* Pd6GeTe [P4/mmm]: ML-DFT (r2SCAN) ε″ (interband, 1 eV) 29.2
* Y12Ni6Te [Im-3]: ML-DFT (r2SCAN) ε″ (interband, 1 eV) 32.8
* Zr3Zn5 [P-62m]: ML-DFT (r2SCAN) ε″ (interband, 1 eV) 36.9
* Ta2IrAl3 [P4/mmm]: ML-DFT (r2SCAN) ε″ (interband, 1 eV) 35.9
* Y2CuTe4 [P-4m2]: ML-r²SCAN+rVV10 ε″ (interband, 1 eV) 3.65
* ZrCo2SiB [I4mm]: ML-DFT (r2SCAN) ε″ (interband, 1 eV) 30.3
* La4InGaAu [R-3m]: ML-DFT (r2SCAN) ε″ (interband, 1 eV) 38.5
* Y4PdNi3 [Pm]: ML-DFT (r2SCAN) ε″ (interband, 1 eV) 32.3